- HfGa₃ contact to ZnO(000-1): ML-r²SCAN with HSE06 band edges (remark: this method failed a lab check) Ec − EF at the interface 0.07 eV
- ReSi contact to InP(001): ML-r²SCAN with HSE06 band edges (remark: this method failed a lab check) Ec − EF at the interface 0.39 eV
- Ag₃Sn contact to InP(001): ML-r²SCAN with HSE06 band edges (remark: this method failed a lab check) Ec − EF at the interface 0.43 eV
- Ni₃Sn₄ contact to ZnO(10-10): ML-r²SCAN with HSE06 band edges (remark: this method failed a lab check) Ec − EF at the interface 0.05 eV
- PdSn contact to InAlP₂(001): ML-r²SCAN with HSE06 band edges (remark: this method failed a lab check) Ec − EF at the interface 1.22 eV
- ZrMo₂ contact to AlGaAs₂(001): ML-r²SCAN with HSE06 band edges (remark: this method failed a lab check) Ec − EF at the interface 0.74 eV
- YGe contact to AlN(000-1): ML-r²SCAN with HSE06 band edges (remark: this method failed a lab check) Ec − EF at the interface 2.57 eV
- HfW2 on InGaAs2(001): ML-r²SCAN with HSE06 band edges (remark: this method failed a lab check) Ec − EF at the interface -0.12 eV
- Au₂Ga contact to Ge(111): ML-r²SCAN with HSE06 band edges (remark: this method failed a lab check) Ec − EF at the interface 0.71 eV
- MoRh₃ contact to CdS(10-10): ML-r²SCAN with HSE06 band edges (remark: this method failed a lab check) Ec − EF at the interface 0.20 eV
- VPt contact to SiGe(110): ML-r²SCAN with HSE06 band edges (remark: this method failed a lab check) Ec − EF at the interface 0.79 eV
- TaPt₃ contact to GaN(000-1): ML-r²SCAN with HSE06 band edges (remark: this method failed a lab check) Ec − EF at the interface 1.33 eV
- ScGa₂ contact to GaN(000-1): ML-r²SCAN with HSE06 band edges (remark: this method failed a lab check) Ec − EF at the interface 0.51 eV
- ScIn₃ contact to GaN(0001): ML-r²SCAN with HSE06 band edges (remark: this method failed a lab check) Ec − EF at the interface 0.84 eV
- Ni₄B₃ contact to Ga₂AsSb(110): ML-r²SCAN with HSE06 band edges (remark: this method failed a lab check) Ec − EF at the interface 0.05 eV
- TiAl₂ contact to Si(110), with Ir segregated at the interface: ML-r²SCAN with HSE06 band edges (remark: this method failed a lab check) Ec − EF at the interface 0.49 eV
- LaZn on AlGaN2(10-10): ML-r²SCAN with HSE06 band edges (remark: this method failed a lab check) Ec − EF at the interface 1.87 eV
- Zr₃Ir contact to 4H-SiC(000-1): ML-r²SCAN with HSE06 band edges (remark: this method failed a lab check) Ec − EF at the interface 1.32 eV
- Pt₃Te₄ contact to InGaP₂(001): ML-r²SCAN with HSE06 band edges (remark: this method failed a lab check) Ec − EF at the interface 1.13 eV
- YAs contact to GaN(0001): ML-r²SCAN with HSE06 band edges (remark: this method failed a lab check) Ec − EF at the interface 0.85 eV
- Mg5Ga2 on Ge(001): ML-r²SCAN with HSE06 band edges (remark: this method failed a lab check) Ec − EF at the interface 0.44 eV
- PdCoO2 on Si(110), with segregated As: ML-r²SCAN with HSE06 band edges (remark: this method failed a lab check) Ec − EF at the interface 0.10 eV
- SrSi on H-terminated diamond(001): ML-r²SCAN with HSE06 band edges (remark: this method failed a lab check) Ec − EF at the interface 2.90 eV
- Mg₂La contact to AlGaN₂(10-10): ML-r²SCAN with HSE06 band edges (remark: this method failed a lab check) Ec − EF at the interface 1.69 eV
- ZrNi3 on 3C-SiC(001): ML-r²SCAN with HSE06 band edges (remark: this method failed a lab check) Ec − EF at the interface 0.61 eV
- CrB contact to O-terminated diamond(001): ML-r²SCAN with HSE06 band edges (remark: this method failed a lab check) Ec − EF at the interface 3.13 eV
- MgEr contact to β-Ga₂O₃(100): ML-r²SCAN with HSE06 band edges (remark: this method failed a lab check; 4f levels left out) Ec − EF at the interface 0.01 eV
- MgAu on GaP(001): ML-r²SCAN with HSE06 band edges (remark: this method failed a lab check) Ec − EF at the interface 1.21 eV
- CuGa₂ contact to AlGaAs₂(110): ML-r²SCAN with HSE06 band edges (remark: this method failed a lab check) Ec − EF at the interface 1.06 eV
- CaSi contact to GaN(0001): ML-r²SCAN with HSE06 band edges (remark: this method failed a lab check) Ec − EF at the interface 0.43 eV
- PdPb2 on GaP(110): ML-r²SCAN with HSE06 band edges (remark: this method failed a lab check) Ec − EF at the interface 1.35 eV
- Nb₃Te contact to H-terminated diamond(001): ML-r²SCAN with HSE06 band edges (remark: this method failed a lab check) Ec − EF at the interface 4.91 eV